Estimates, from a fitted model

For each compound: ML-estimated fundamental band gap [electron volts]; ML-estimated enthalpy of formation ΔH_f [eV per atom]; ML-estimated highest optical phonon frequency [cm⁻¹]; ML-estimated shear modulus G [GPa]; ML-estimated atomic volume Ω [Å^3]
La0.6Ce0.4KSe2 (P21/c): 2.22 -2.02 197 18.1 31.9
Ba0.05Eu0.95Cd2P2: 1.23 -0.76 249 34.3 23.6
Sr3Zn3Mo2O12 (strontium zinc molybdenum oxide): 3.08 -2.42 854 40.3 13.74
Cd1 Ge1 Na2 O4: 3.69 -1.88 751 24.1 14.27
Ba4InAg0.92Li0.08Se6: 2.30 -1.70 237 21.4 30.4
Ge1 Te4 Ti1: 0.24 -0.49 283 18.4 27.8
K6Ta1.18Nb2.82S25 (potassium tantalum niobium sulfide): 1.95 -0.91 530 11.0 24.8
MgP0.25Sb0.75Mn: 0.68 -0.41 316 30.6 19.77
Rb2SnCl5.71Br0.29: 4.11 -1.74 318 6.6 29.1
AgCd2InS4 (silver cadmium indium sulfide): 1.87 -0.64 326 16.4 24.7
RbMgVO4 (rubidium magnesium vanadium oxide): 3.62 -2.66 931 23.8 16.31
Zn0.23Mn0.77GeN2: 2.69 -0.40 814 75 12.11
B0.01Al0.99As: 2.14 -0.57 406 43.2 22.6
SrLa3VO8 (strontium lanthanum vanadium oxide): 3.26 -3.45 805 45.4 15.77
ClCs0.4Rb0.6: 8.13 -2.27 132 8.0 36.3
Ga0.99Si0.01Se: 2.13 -0.87 329 18.7 24.3
O10 Te2 Tl6 Zn1: 2.65 -1.06 648 19.1 17.01
C2 Co1 P2 S2: 1.71 0.10 1443 19.5 18.00
AgTaBr6 (silver tantalum bromide): 2.48 -0.91 236 6.2 29.8
NbAg3S4 (niobium silver sulfide): 2.44 -0.52 415 12.0 25.1
In2 S6 Si1 Sn1: 2.07 -0.70 549 17.9 23.5
B6 O11 Sr2: 6.98 -2.93 1548 41.6 10.94
DyMgAgAs2 (dysprosium magnesium silver arsenide): 0.83 -0.89 254 38.1 22.0
NaTaWO6 (sodium tantalum tungsten oxide): 3.62 -2.57 1000 59 12.65
CaPdS2O: 1.24 -1.33 603 28.8 17.57
Ba6Co3TePt2O15: 2.01 -2.09 664 46.0 14.40
Ca3Al2Si6O18: 8.10 -3.35 1121 67 11.60
Dy3Al0.49Ga0.01SiS7: 2.59 -1.86 556 34.8 20.8
Cs8NaCr3TiF24: 3.01 -3.16 631 11.8 18.63
Mo0.91W0.09S0.28Se1.72: 1.62 -0.79 415 35.0 19.82
In1.8Sn0.2O3.021: 3.69 -1.90 694 63 12.61
CdIn29.7Ga0.3Te46 (cadmium indium gallium telluride): 1.04 -0.43 197 12.5 35.2